Surrogate-model predictions

Q: What does ML-HSE06 give for a nearest-neighbor pair of interstitial K and a S atom occupying a C site in diamond (remark: shallow levels aren't counted)?
A: The E(+2/+1) − E_VBM is 2.2 eV.

Q: What does ML-HSE06 give for a N_O substitution paired with Sr on the Ti site in anatase TiO2 [I41/amd] (remark: shallow levels aren't counted)?
A: The (+5/+3) level measured from the valence band maximum is 1.74 eV.

Q: What does estimated HSE06 give for the first-neighbour pair formed by C at a site normally held by O and an empty Si lattice site in α-quartz SiO2 [P3221] (remark: shallow levels aren't counted)?
A: The +2/+1 charge-state transition energy above the VBM is 3.52 eV.

Task: estimate the surrogate HSE06 result for Na in place of one Be atom paired with substitutional Ta on the Be sublattice in wurtzite BeO [P63mc] (remark: shallow levels aren't counted).
Answer: transition level above valence band (0/-1) 7.76 eV

Task: estimate the ML-estimated HSE06 result for the As_Ge-V_Ge pair in zinc-blende SiGe (an ordered alloy) (remark: shallow levels aren't counted).
Answer: 0/-1 thermodynamic level (from VBM) 0.38 eV

Q: What does surrogate HSE06 give for the B_W-O_i complex in 2H-WSe2 [P63/mmc] (remark: shallow levels aren't counted)?
A: The transition level above valence band (-2/-3) is 1.24 eV.

Q: What does ML-predicted HSE06 give for the V_Hf defect as a nearest neighbour of substitutional Y on the Hf site in monoclinic HfO2 (remark: shallow levels aren't counted)?
A: The energy of the 0/-1 transition above the valence band top is 1.11 eV.

Task: estimate the surrogate HSE06 result for the Ni_Ga-W_Ga pair in zinc-blende GaAs [F-43m] (remark: shallow levels aren't counted).
Answer: thermodynamic charge transition level (+1/0) from the valence band 0.63 eV

Q: What does surrogate HSE06 give for Ta on Sn's site next to W on Sn's site in cassiterite (SnO2) (remark: shallow levels aren't counted)?
A: The energy of the +3/+2 transition above the valence band top is 1.94 eV.

Q: What does ML-predicted HSE06 give for a complex of substitutional B on the Si site and the Mg-on-Si substitution at nearest-neighbour separation in sinoite (Si2N2O) (remark: shallow levels aren't counted)?
A: The transition level above valence band (0/-1) is 1.45 eV.

Q: What does ML-predicted HSE06 give for the nearest-neighbour configuration of Hf on the La sublattice and substitutional C on the La site in hexagonal La2O3 (remark: shallow levels aren't counted)?
A: The location of ε(-2/-3) above the valence band edge is 4.24 eV.

Task: estimate the ML-predicted HSE06 result for substitutional Na on the Si site immediately neighbouring B substituting for Si in hafnon (HfSiO4) (remark: shallow levels aren't counted).
Answer: energy of the -1/-2 transition above the valence band top 2.05 eV

Q: What does estimated HSE06 give for Mo replacing a Ca atom next to Ta replacing a Ca atom in fluorite CaF2 (remark: shallow levels aren't counted)?
A: The ε(-2/-3) referenced to the valence band edge is 9.2 eV.

Q: What does ML-estimated HSE06 give for one Ga atom in place of a host Al atom and substitutional C on the Al site on neighbouring sites in θ-Al2O3 [C2/m] (remark: shallow levels aren't counted)?
A: The E(-1/-2) − E_VBM is 6.09 eV.

Q: What does ML-predicted HSE06 give for a nearest-neighbor pair of a P_O substitution and magnesium replacing a gallium atom in β-Ga2O3 (remark: shallow levels aren't counted)?
A: The E(+4/+2) − E_VBM is 1.84 eV.

Q: What does estimated HSE06 give for the Al_Si-O_N complex in β-Si3N4 (remark: shallow levels aren't counted)?
A: The thermodynamic 0/-2 level above the valence band is 4.79 eV.